compound	space group	case	method	remark	result
Cd₂Si₃Se₈	P4̄	-	ML-r2SCAN meta-GGA	-	shear elastic modulus 17.0 GPa
Mn₂TiTe₄	Cmmm	-	ML-HSE06 hybrid DFT	-	predicted bandgap 0.00 eV
1L-SnS on a Mo(111) electrode	-	-	ML-r²SCAN+rVV10	-	rigid work of separation 3.86 J/m2
Y₂TiO₅	Pnma	Hᵢ	an ML model of the study of a defect (r²SCAN, against HSE06's band edges)	further charges may be stable	ΔE_f of the defect at midgap under optimal growth conditions for its formation 0.64 eV
Ag₂FeGeSe₄	Pmn2₁	-	ML-r2SCAN meta-GGA	without LO-TO splitting	highest Γ-point phonon frequency 266 cm^-1
monolayer WSe2 on RuO2(110)	-	-	ML-r²SCAN+rVV10	-	rigid work of separation 0.42 J/m2
Pt₃Si(110) (C2/m)/Ag₂GeS₃(100) (Cmc2₁)	-	-	ML-r²SCAN+rVV10	this method failed a lab check	work of separation 1.15 J/m2
zinc gallium telluride	I4̄	Gaᵢ, defect formation energy minimized over growth conditions	ML-r²SCAN with HSE06 band edges	further charges may be stable	energy of defect formation with the Fermi level at the gap centre 1.73 eV
LaZn/ZnS(001) interface	-	-	ML-r2SCAN meta-GGA	-	interface energy E_int -2.05 J/m2
amorphous Ge₇Sb₂₁Se₁₁Si₃₂Te₂₉	-	-	an ML model of a learned potential	-	density 4.59 g/cm³
NbPt₅Zn	P6₃/mmc	-	ML-r2SCAN meta-GGA	-	shear elastic modulus 91 GPa
Hf6Ni5Al	P-1	(12-3) surface	ML-r2SCAN meta-GGA	-	WF 4.01 eV